Output of a DFT surrogate for possibly hypothetical materials:

Crystal, Space group, System, Functional, Dissolution energy from the elemental solute [eV]
cubic V, Pm-3n, Rh as a dilute alloying solute, ML-r²SCAN, -1.62
cubic Mn, I-43m, Hf as a dilute alloying solute, ML-r²SCAN, -0.24
Hf, P6/mmm, dilute Nb solute, ML-r²SCAN, 0.62
rhombohedral Ga, R-3m, Se as a dilute alloying solute, ML-r²SCAN+rVV10, 0.51